ML-r²SCAN predicts that triclinic SrLi₅InMo₂O₁₁ in P-1 has a predicted E_g of 3.11 eV.

ML-r2SCAN+rVV10 gives monoclinic Y₂Co₂Se₅ in C2/m a predicted E_g of 0.44 eV.

ML-r²SCAN predicts that tetragonal Zr₂MnAl₂ in P4/mbm has a predicted E_g of 0.00 eV.

ML-r2SCAN+U gives triclinic Hf₅As₄P₆O₂₅ in P-1 a predicted E_g of 3.80 eV.

ML-r2SCAN0 predicts that orthorhombic CsRaBr₃ in Pnma has a predicted E_g of 6.74 eV.

ML-r²SCAN gives trigonal Ca₅Ta₄O₁₅ in P-3c1 a predicted E_g of 4.07 eV.

ML-r2SCAN+rVV10 gives monoclinic AlNbMoO₇ in Pc a predicted E_g of 2.20 eV.

ML-r2SCAN+rVV10 gives Na2Cu3O2F in R-3m a predicted E_g of 1.33 eV.

ML-r²SCAN gives tetragonal Ba₂Th₄H₁₃ in P4mm a predicted E_g of 0.00 eV.

ML-r2SCAN+U gives LaV3O6 in P212121 a predicted E_g of 0.98 eV.

ML-r²SCAN predicts that monoclinic CuAuSi₂ in P2/m has a predicted E_g of 0.00 eV.

ML-r²SCAN predicts that orthorhombic HoP₂ in Cmmm (remark: 4f levels left out) has a predicted E_g of 0.00 eV.

ML-r²SCAN predicts that Ti3Al5 in Cmmm has a predicted E_g of 0.00 eV.

ML-r²SCAN predicts that monoclinic CaAlCu₆Ge₂Au₅ in C2/m has a predicted E_g of 0.00 eV.

ML-r²SCAN gives monoclinic Pd₃Cu₂Ag₂ in C2/m a predicted E_g of 0.00 eV.

ML-r²SCAN gives rhombohedral MgZnSn₂O₆ in R3 a predicted E_g of 2.58 eV.